Learned estimates of DFT results for real and hypothetical materials

Within ML-r2SCAN+rVV10, hexagonal Nb$_{4}$AlC$_{3}$(0001) on a β-KBiS$_{2}$(10$\bar{1}$4) substrate (remark: this method failed a lab check) is found to have a work of separation of 2.39 J/m².

Within ML-r2SCAN+rVV10, I4mm Pb2ZrTiO6(100) [perovskite (110)] on Pnma Sb2Se3(100) (remark: this method failed a lab check) is found to have a work of separation of 0.51 J/m².

Within ML-r2SCAN+rVV10, I-42d CuPN2(110) on Cmc21 Cs2Se3(110) (remark: this method failed a lab check) is found to have a work of separation of 0.49 J/m².

Within ML-r2SCAN+rVV10, trigonal Ta$_{2}$C(01$\bar{1}$1) on a trigonal SrMg$_{2}$Bi$_{2}$(10$\bar{1}$1) substrate (remark: this method failed a lab check) is found to have a work of separation of 1.37 J/m².

Within ML-r2SCAN+rVV10, monoclinic ZrS$_{3}$(001) on a trigonal CaZn$_{2}$P$_{2}$(10$\bar{1}$1) substrate (remark: this method failed a lab check) is found to have a work of separation of 0.44 J/m².

rock-salt InTe(111) on a rhombohedral Ga$_{2}$O$_{3}$(10$\bar{1}$1) substrate was studied in ML-r2SCAN+rVV10 (remark: this method failed a lab check), where its work of separation equals 0.83 J/m².

Within ML-r2SCAN+rVV10, tetragonal Zr$_{3}$Si(110) on a tetragonal Sr$_{3}$SiO$_{5}$(110) substrate (remark: this method failed a lab check) is found to have a work of separation of 1.75 J/m².

Within ML-r2SCAN+rVV10, tetragonal Na$_{2}$HgO$_{2}$(001) on a tetragonal AlInP$_{2}$(001) [zincblende (100)] substrate (remark: this method failed a lab check) is found to have a work of separation of 0.74 J/m².

Within ML-r2SCAN+rVV10, orthorhombic ZnGeN$_{2}$(010) on a bcc W(110) substrate (remark: this method failed a lab check) is found to have a work of separation of 3.47 J/m².

tetragonal FePd(100) on an orthorhombic LaGaO$_{3}$(100) substrate was studied in ML-r2SCAN+rVV10 (remark: this method failed a lab check), where its work of separation equals 1.89 J/m².

Within ML-r2SCAN+rVV10, cubic SrSe(100) on an orthorhombic GdAlO$_{3}$(100) substrate (remark: this method failed a lab check) is found to have a work of separation of 0.74 J/m².

Within ML-r2SCAN+rVV10, hexagonal MoN(10$\bar{1}$0) on a cubic HfO$_{2}$(110) substrate (remark: this method failed a lab check) is found to have a work of separation of 2.29 J/m².